Machine-learning estimates, not calculations

antiferrodistortive strontium titanate, tungsten dopant on a titanium site neighboring a hafnium dopant on a strontium site by estimated HSE06 → association energy for Hf_Sr⁺² + W_Ti⁺¹ -> (Hf_Sr–W_Ti)⁺³ (energy released on pairing) -0.05 eV
beta-gallium oxide, phosphorus dopant on an oxygen site neighboring a carbon dopant on a gallium site by ML-HSE06 → association energy for C_Ga⁺¹ + P_O⁺⁵ -> (C_Ga–P_O)⁺⁶ (energy released on pairing) 0.94 eV
zinc-blende ZnS in F-43m, Ca on Zn's site next to Te on S's site by ML-HSE06 → association energy for Fermi level at the valence band maximum (energy released on pairing) 0.28 eV
GeO2 in P42/mnm, As migration by the interstitial mechanism, rutile, charge -1 by estimated r2SCAN → migration barrier 1.01 eV
rock salt magnesium oxide, oxygen–magnesium divacancy by ML-HSE06 (remark: shallow levels aren't counted) → (+1/0) level's depth below the conduction band minimum 6.13 eV
monoclinic zirconia, zirconium vacancy neighboring an yttrium dopant on a zirconium site by surrogate HSE06 → association energy for Fermi level at the conduction band minimum (energy released on pairing) -0.5 eV
diamond (carbon), iron interstitial neighboring an indium substitutional by ML-HSE06 (remark: shallow levels aren't counted) → (0/-1) level relative to the valence band maximum 4.73 eV
wurtzite gallium nitride in P6₃mc, #186, gallium self-interstitial neighboring an yttrium dopant on a gallium site by estimated HSE06 → association energy for Fermi level in the middle of the gap (energy released on pairing) 1 eV